Machine-learning estimates, not calculations

Crystal & Theory & Remark & Interfacial work of separation [J/m^2] \\
\hline
TiC (100) (Fm-3m)/K2S (111) (Fm-3m) & ML-predicted r2SCAN+rVV10 & this method failed a lab check: work of separation & 0.31 \\
LiTaO3 (11-20) (R3c)/TlF3 (010) (Pnma) & ML-predicted r2SCAN+rVV10 & - & 1.94 \\
TiSi (110) (Pnma)/CsAu (110) (Pm-3m) & ML-predicted r2SCAN+rVV10 & this method failed a lab check: work of separation & 1.06 \\
Sc2C (0001) (P-3m1)/Mg4Nb2O9 (0001) (P-3c1) & ML-predicted r2SCAN+rVV10 & this method failed a lab check: work of separation & 2.43 \\
Mo-ended Mo3Si (110) with a Mg (0001) overlayer & ML-predicted r2SCAN+rVV10 & this method has passed no lab check, and failed one on pairs that react & 2.62 \\
Ni2Si (101) with a Sc (0001) overlayer & ML-predicted r2SCAN+rVV10 & this method has passed no lab check, and failed one on pairs that react & 4.01 \\
P63/mmc Co(0001) on R-3m Bi2Te3(0001) & ML-predicted r2SCAN+rVV10 & this method failed a lab check: work of separation & 1.21 \\
Cu(001) on GeO2(0001) (quartz structure) & ML-predicted r2SCAN+rVV10 & this method failed a lab check: a work of adhesion's change between two substrates & 0.53 \\
TaIr3 (110) (Pm-3m)/BaCu2O2 (001) (I41/amd) & ML-predicted r2SCAN+rVV10 & this method failed a lab check: work of separation & 2.82 \\
ScAl3 (110) (Pm-3m)/FeNi (100) (P4/mmm) & ML-predicted r2SCAN+rVV10 & - & 3.62 \\
Pt (110) (Fm-3m)/Co2Si (100) (Pnma) & ML-predicted r2SCAN+rVV10 & - & 4.62 \\
PbS (110) (Fm-3m)/Ag2SeO4 (001) (Fddd) & ML-predicted r2SCAN+rVV10 & - & 0.65 \\
Pm-3m MgAu(111) on R-3m NaYS2(10-14) & ML-predicted r2SCAN+rVV10 & this method failed a lab check: work of separation & 0.9 \\
HgI2 (001) (P42/nmc)/Sc2Si2O7 (010) (C2/m) & ML-predicted r2SCAN+rVV10 & - & 0.36 \\
Ag (111) (Fm-3m)/GeTe (100) (Fm-3m) & ML-predicted r2SCAN+rVV10 & this method failed a lab check: work of separation & 1.11 \\
LaMg (110) (Pm-3m)/ZnF2 (100) (P42/mnm) & ML-predicted r2SCAN+rVV10 & this method failed a lab check: work of separation & 2.62 \\